| Crystal | Space group | Case | Method | Result |
|---|---|---|---|---|
| In6PtSe3S2 | C2/m | - | ML-r2SCAN meta-GGA | λ at the reflectance dip 585 nm |
| film of cubic SrF2(111) on cubic BP(110) | - | - | ML-r2SCAN+rVV10 | shortest film–substrate distance 1.48 Å |
| MgTi2B6Rh3 | P6_222 | - | ML-r2SCAN meta-GGA | −ε′/ε″ (633 nm) 0.00 |
| Nd3SbN | Pm-3m | - | ML-r2SCAN+rVV10 | mean sound velocity v_m 2.76 km s⁻¹ |
| Sn10Zn14Ba21Ge9 | P-3m1 | - | ML-r2SCAN meta-GGA | lowest plasma frequency ω_p 0.39 eV |
| Ga6MoSr | P4/mmm | - | ML-r2SCAN meta-GGA | Pugh's ductility index (B/G) 2.02 |
| MnPb2F8 | C2/m | - | ML-r2SCAN+U | energy offset ΔE to the next same-spin valence band 0.116 eV |
| C5H4NiNO3Se | P21/c | - | ML-r2SCAN+rVV10 shifted to the HSE06 gap | threshold energy for direct absorption of 1 per micrometer 3.38 eV |
| Mg3MnP12 | I-4m2 | at 300 K | ML-r2SCAN meta-GGA | median group speed of heat-conducting phonon modes 3.24 km s⁻¹ |
| Ni12VSc3 | P4/mmm | - | ML-r2SCAN meta-GGA | reflectance at a wavelength of 550 nm 64.2 % |
| SrBe(PO4)F | Cc | - | ML-GW (G0W0@r2SCAN) | predicted E_g^dir (with SOC) 9.07 eV |
| ScNaSi2 | Pnma | - | ML-r2SCAN meta-GGA | Young's modulus 93 GPa |